{"formula": "NiAl(110) bonded to LaGaO3(120)", "xc": "ML-r²SCAN+rVV10 with HSE06 band edges", "Schottky barrier height for electrons [eV]": 2.13}
{"formula": "amorphous Al86Na14 oxide", "xc": "ML-r²SCAN+rVV10", "remark": "a learned potential made the glass", "formation energy [eV per atom]": -3.13}
{"formula": "filled beta-Mn-type Mo3Ni2N", "case": "neutral vacant Ni site (Va_Ni), under nickel-rich conditions", "xc": "ML-r2SCAN", "energy of formation [eV]": 1.96}
{"formula": "amorphous Sr88Si12 oxide", "xc": "ML-r2SCAN", "remark": "a learned potential made the glass", "static relative permittivity": 13.2}
{"formula": "antiperovskite La3SnC(111) slab", "xc": "ML-r²SCAN+rVV10", "vacuum work function [eV]": 3.04}
{"formula": "Ba2Co4Si6H7", "sg": "Fm-3m, cubic", "xc": "ML-r2SCAN", "unscreened plasma frequency [eV]": 2.30}
{"formula": "β-AlIn0.25Ga0.75O3/β-Al0.5In0.25Ga1.25O3 on β-Al0.5Ga1.5O3(010)", "xc": "an ML model of a dielectric-dependent hybrid + spin-orbit coupling", "remark": "this method failed a lab check", "valence band offset (β-AlIn0.25Ga0.75O3 relative to β-Al0.5In0.25Ga1.25O3) [eV]": -0.18}
{"formula": "film of WTe2(001) on SrAl4O7(110)", "xc": "ML-r²SCAN+rVV10 with HSE06 band edges", "remark": "this method failed a lab check", "Schottky barrier height for electrons [eV]": 3.55}